{"formula": "(0001) Ta6Sn2C5 surface", "sg": "R-3m", "xc": "ML-r²SCAN+rVV10", "E_vac − EF [eV]": 5.05}
{"formula": "(100) ZrV5C5 surface", "sg": "C2/m", "xc": "ML-r2SCAN", "E_vac − EF [eV]": 4.07}